Estimates, from a fitted model

ML-estimated phononic thermal conductivity [W m⁻¹ K⁻¹]
Ga3Ni: 1.87
IrCoLu: 6.5
Sr3La2As4 (space group C2/c, no. 15): 1.25
CdSnAs0.4Sb1.6: 1.91